{"formula": "MgAl₃PTe₄", "sg": "#57", "case": "at a temperature of 300 K", "xc": "ML-r²SCAN", "isotopically pure lattice thermal conductivity [W/(m K)]": 4.0}
{"formula": "lanthanum yttrium tungsten boride (La₃YW₄B₁₆)", "sg": "#68", "case": "neutral tungsten vacancy (V(W)), tungsten chemical potential at its upper limit", "xc": "ML-r²SCAN", "formation energy [eV]": 3.28}
{"formula": "Sr2AgBiS4", "sg": "P2/m", "case": "(11-1) surface", "xc": "ML-r2SCAN+rVV10", "ionization potential [eV]": 4.37}
{"formula": "Zr5Pb3 on GaN(000-1)", "xc": "ML-r²SCAN", "interface energy [J/m²]": 0.30}
{"formula": "crystalline Mo₃ScN₄/amorphous HfO₂", "xc": "ML-r²SCAN", "remark": "a learned potential made the glass", "unrelaxed work of separation [J/m²]": 2.17}
{"formula": "Te-Ge-As glass (37 at.% Ge and 17 at.% As, balance Te)", "xc": "ML-r2SCAN+rVV10", "remark": "a learned potential made the glass", "formation energy [eV/atom]": 0.08}
{"formula": "intermetallic Nb₅Mn₁₃", "sg": "#65", "xc": "ML-r²SCAN", "formation energy [eV per atom]": 0.02}
{"formula": "CrRh/amorphous HfO₂", "xc": "ML-r²SCAN", "remark": "a learned potential made the glass; this method failed a lab check", "effective work function [eV]": 4.27}
{"formula": "ordered Mg₀.₂₅Cd₀.₂₅Zn₀.₅Se", "sg": "#121", "case": "vanadium atom occupying a cadmium lattice site", "xc": "ML-HSE06", "remark": "further charges may be stable", "transition level above valence band (+1/0) [eV]": 1.43}
{"formula": "SiGe (Ge content 87.5%)–ZnSe heterointerface (substrate: GaAs(001))", "xc": "ML-HSE06 with spin–orbit coupling", "remark": "this method failed a lab check", "hole barrier from the first layer into the second [eV]": 1.44}
{"formula": "intermetallic PtScRu₆(112) surface", "sg": "#123", "xc": "ML-r²SCAN", "surface energy [J/m²]": 2.18}
{"formula": "largely disordered PbTi/amorphous HfO₂, with 4.5 interfacial O atoms per nm²", "xc": "ML-r²SCAN", "remark": "a learned potential made the glass", "unrelaxed work of separation [J/m²]": 3.24}